Q: What does ML-r²SCAN+rVV10 give for a-Si0.37B0.33Al0.3O0.674N0.674 (remark: a learned potential made the glass)?
A: The E-modulus is 143 GPa.

Task: estimate the ML-HSE06 with spin–orbit coupling result for the junction between Si0.625Ge0.34375Sn0.03125 and Si0.9375Sn0.0625, coherently strained to (110)-oriented Ge (remark: this method failed a lab check).
Answer: band offset VBM(Si0.625Ge0.34375Sn0.03125) − VBM(Si0.9375Sn0.0625) 0.12 eV

Task: estimate the ML-DFT-r2SCAN result for ZnSeI4 in I-4, #82.
Answer: r2SCAN-calculated ε_inf 5.42

Task: estimate the ML-DFT-r2SCAN result for Zn2InAs2 in P-3m1, #164.
Answer: shear elastic modulus 23.2 GPa